Approximate values from a learned model for real and hypothetical materials (not calculations):

ML-r2SCAN+rVV10 predicts that Fd3̄m Si(111) covered by P3̄m1 Ta₂C(011̄1) (remark: this method failed a lab check) has a work of separation of 3.16 J/m2. ML-r2SCAN+rVV10 predicts that Pm3̄m NbRh₃(100) covered by P3̄m1 Ta₂C(011̄1) (remark: this method failed a lab check) has a work of separation of 4.74 J/m2. ML-r2SCAN+rVV10 gives P3̄m1 CaMg₂Sb₂(0001) covered by Cmcm ZrSi(010) (remark: this method failed a lab check) a work of separation of 1.07 J/m2. ML-r2SCAN+rVV10 gives Fd3̄m CoAl₂O₄(110) covered by Fm3̄m Au(111), fit 2 (remark: this method failed a lab check) a work of separation of 0.88 J/m2. ML-r2SCAN+rVV10 gives P6₃/mmc Al₅C₃Sb(0001) covered by P6₃mc CdBr₂(0001) [4H polytype] (remark: this method failed a lab check) a work of separation of 0.26 J/m2. ML-r2SCAN+rVV10 gives Pm3̄m ScAl₃(100) covered by F4̄3m InAs(110) (remark: this method failed a lab check) a work of separation of 1.42 J/m2. ML-r2SCAN+rVV10 gives Fm3̄m SrF₂(111) covered by R3̄m Y₂C(0001) (remark: this method failed a lab check) a work of separation of 0.78 J/m2. ML-r2SCAN+rVV10 predicts that R3̄m TlSbTe₂(101̄4) covered by Fm3̄m ThSe(100) (remark: this method failed a lab check) has a work of separation of 1.15 J/m2. ML-r2SCAN+rVV10 gives Pm3̄m Sr₃BiN(110) covered by P6₃22 BaAl₂O₄(0001) (remark: this method failed a lab check) a work of separation of 1.73 J/m2. ML-r2SCAN+rVV10 gives P6₃mc AlN(112̄0) covered by P2/c ZnWO₄(010), fit 2 (remark: this method failed a lab check) a work of separation of 2.40 J/m2. ML-r2SCAN+rVV10 gives I4/mcm RbN₃(001) covered by Pnma TiSi(210) (remark: this method failed a lab check) a work of separation of 0.80 J/m2. ML-r2SCAN+rVV10 predicts that P6₃/mmc MnTe(0001) covered by C2/c Y₂SiO₅(201̄) (remark: this method failed a lab check) has a work of separation of 0.56 J/m2. ML-r2SCAN+rVV10 gives Pnma SrCaSi(100) covered by R3̄m Ti₈C₅(011̄5) (remark: this method failed a lab check) a work of separation of 1.54 J/m2. ML-r2SCAN+rVV10 gives R3̄m NaInS₂(101̄4) covered by I4/mcm Pt₃Ge(101) (remark: this method failed a lab check) a work of separation of 1.15 J/m2. ML-r2SCAN+rVV10 gives P4₂/nmc Zn₃P₂(001) covered by P2₁3 PtAl(111) (remark: this method failed a lab check) a work of separation of 2.04 J/m2. ML-r2SCAN+rVV10 gives Cmcm AgCuS(110) covered by Fm3̄m NbC(100), fit 2 (remark: this method failed a lab check) a work of separation of 1.14 J/m2. ML-r2SCAN+rVV10 predicts that Pnma Nb2C(201) on I-42m Cu2CdSnTe4(001) (remark: this method failed a lab check) has a work of separation of 2.21 J/m2. ML-r2SCAN+rVV10 predicts that Fm3̄m CaO(100) covered by Im3̄m Li(110) (remark: this method failed a lab check) has a work of separation of 0.69 J/m2. ML-r2SCAN+rVV10 predicts that Pnma ScAlO₃(001) covered by P6₃/mmc Ho(0001) (remark: this method failed a lab check) has a work of separation of 2.29 J/m2. ML-r2SCAN+rVV10 predicts that Pbcn Mo2C(010) on P-3m1 SnS2(0001) (remark: this method failed a lab check) has a work of separation of 2.74 J/m2. ML-r2SCAN+rVV10 predicts that C2/m NbSb₂(201̄) covered by Pm3̄m LuMg(100) (remark: this method failed a lab check) has a work of separation of 2.77 J/m2. ML-r2SCAN+rVV10 gives P4/mbm YB4(100) on Immm K2PtS2(011) (remark: this method failed a lab check) a work of separation of 1.32 J/m2. ML-r2SCAN+rVV10 gives R3m MoS₂(0001) covered by Pm3̄m YZn(111) (remark: this method failed a lab check) a work of separation of 1.48 J/m2. ML-r2SCAN+rVV10 gives P6/mmm NdGa₂(101̄1) covered by I4/mcm Co₂B(101), fit 4 (remark: this method failed a lab check) a work of separation of 3.21 J/m2. ML-r2SCAN+rVV10 predicts that I4/mmm Bi₂O₂Te(112) covered by P2₁3 RhSi(111) (remark: this method failed a lab check) has a work of separation of 1.83 J/m2. ML-r2SCAN+rVV10 gives Pm3̄m LiTl(111) covered by P6₃mc AlN(0001)B (remark: this method failed a lab check) a work of separation of 2.12 J/m2. ML-r2SCAN+rVV10 predicts that R3̄c Al₂O₃(011̄2) covered by Fddd BaAu₂P₄(001) (remark: this method failed a lab check) has a work of separation of 0.85 J/m2. ML-r2SCAN+rVV10 predicts that Fd3̄m Si(100) covered by P6/mmm Li₃N(112̄0), fit 2 (remark: this method failed a lab check) has a work of separation of 2.18 J/m2. ML-r2SCAN+rVV10 gives Pm-3m SrZrO3(100) on Fm-3m AcH2(111) (remark: this method failed a lab check) a work of separation of 1.55 J/m2. ML-r2SCAN+rVV10 gives R3̄m CaGa₂As₂(101̄4) covered by Pbcn MgNb₂O₆(100) (remark: this method failed a lab check) a work of separation of 1.26 J/m2. ML-r2SCAN+rVV10 predicts that C2/c Nb₂O₅(001) covered by Pm3̄m CsBr(110) (remark: this method failed a lab check) has a work of separation of 0.39 J/m2. ML-r2SCAN+rVV10 gives P213 PtAl(111) on F-43m AlP(110) (remark: this method failed a lab check) a work of separation of 2.08 J/m2.